A fitted model's guesses for materials that may not exist (not calculations).

V2Se bilayer / ML-r2SCAN+rVV10 (remark: this method failed a lab check) / work of adhesion (W_ad): 0.489 J/m^2
Al0.75Ga0.25As0.375Sb0.625/In0.4375Al0.1875Ga0.375As on AlAs0.0625P0.9375(001) / ML-HSE06 + spin-orbit coupling (remark: this method failed a lab check) / VBO (Al0.75Ga0.25As0.375Sb0.625 relative to In0.4375Al0.1875Ga0.375As): 0.47 eV
Sn14H19NO3S (#2) / ML-r2SCAN+rVV10 / electron effective mass: 0.74 m₀
MnAlGaAsSe6 (C2/m) / ML-r2SCAN+rVV10 / shear modulus of elasticity: 16.2 GPa
SrAu2Mg4 (Pbcn), Mg vacancy, in the growth that favours it most / ML-r2SCAN with HSE06 band edges (remark: further charges may be stable) / defect formation energy E^f for a mid-gap Fermi level: 1.07 eV
Mg3PBr3 (#40) / ML-r2SCAN+rVV10 (remark: without LO-TO splitting) / highest-frequency Γ mode without LO–TO splitting: 410 cm⁻¹
C7H7CaNO6 (#1) / ML-DFT-HSE06 / predicted bandgap: 5.16 eV
In0.75Al0.25As0.8125P0.1875/InxGa1−xAs (x = 0.4375) on a (001) ZnSe substrate / ML-HSE06 + spin-orbit coupling (remark: this method failed a lab check) / CBO (In0.4375Ga0.5625As relative to In0.75Al0.25As0.8125P0.1875): -0.18 eV
Pb(001) on ZnO(11−20) (wurtzite structure) / ML-r2SCAN+rVV10 (remark: this method failed a lab check) / separation work: 0.66 J/m^2
amorphous Si0.54Mg0.3Ca0.16O1.04N0.33 / ML-r2SCAN+rVV10 (remark: a learned potential made the glass) / E-modulus: 110 GPa
GdAlO3(100) [Pnma] covered by Al(100) [Fm-3m] / ML-r2SCAN+rVV10 with HSE06 band edges (remark: this method failed a lab check; 4f levels left out) / φ_Bn: 2.28 eV
TaAl3 on α-Ga2O3(0001) / ML-DFT-r2SCAN / interfacial energy: -3.18 J/m^2
amorphous Se66Ta21Sr13 oxynitride with 23% N / ML-DFT-r2SCAN (remark: a learned potential made the glass) / energy of formation: -1.75 eV/atom
CaFeO3H (#14) / ML-DFT-r2SCAN / electron effective mass: 10.4 m₀
Rh2NiZr (#74) / ML-DFT-r2SCAN / predicted bandgap: 0.00 eV
K2Al4SnTe8 (C2), (11-1) surface / ML-DFT-r2SCAN / E_ad of H using r²SCAN: 0.35 eV
Zn2ScHf(101) surface (#139) / ML-DFT-r2SCAN / workfunction: 3.72 eV
Al10Ti3O21(001) surface (#98), from the bulk band edges / ML-DFT-HSE06 / ionization potential (IP): 8.02 eV
Al2IrPd4Pt4 (P-6m2) / ML-DFT-r2SCAN / predicted bandgap: 0.00 eV
amorphous Zr0.79Ti0.21O0.55N0.97 / ML-r2SCAN+rVV10 (remark: a learned potential made the glass) / E-modulus: 155 GPa
ZnSnS3O12 (#161) / ML-DFT-r2SCAN / average LTC at 300 K excluding isotope scattering, from r2SCAN Boltzmann transport calculations: 1.02 W/mK
C2H6O6Ca (Pbcn) / ML-r2SCAN+rVV10 / electron effective mass: 4.8 m₀
MgC2 (P42/mnm), Mg migration by the vacancy mechanism, path: the easiest / ML-r2SCAN on a learned potential's paths / migration barrier: 0.74 eV
AsAlF8 (C2/m) / ML-DFT-HSE06 / predicted bandgap: 7.29 eV
SnZrO4(110) surface (#88) / ML-r2SCAN+rVV10 / surface energy σ: 1.76 J/m^2
O-terminated diamond(111)–Hf interface / ML-DFT-r2SCAN / interfacial energy: -6.88 J/m^2
MnI (#12) / ML-r2SCAN+rVV10 / hole effective mass: 1.38 m₀
La10Si8O3(10-10) [P6/mmm]/CaCrO4(100) [I41/amd] / ML-r2SCAN+rVV10 (remark: this method failed a lab check) / ideal work of separation (W_sep): 1.74 J/m^2
1L-h-BN/Ir(100) interface / ML-r2SCAN+rVV10 / energy per unit area to separate the interface into unrelaxed slabs: 0.50 J/m^2
W(110)/MoO2(100) / ML-r2SCAN+rVV10 (remark: this method failed a lab check) / separation work: 2.75 J/m^2
Pt3Ta2Se8 (#55), Sb-for-Se substitution (SbSe), optimal growth conditions for forming the defect / ML-r2SCAN with HSE06 band edges (remark: further charges may be stable) / defect formation energy E^f for a mid-gap Fermi level: 1.32 eV
Zr5Si3 on 3C-SiC(001) / ML-DFT-r2SCAN / interfacial energy: 1.99 J/m^2